Estimated by a model fitted to DFT

crystal, method, remark, work of separation [J/m^2]
Ca (111)/BeAl2O4 (101) interface, surrogate r2SCAN+rVV10, this method failed a lab check: a work of adhesion's change between two substrates, 1.61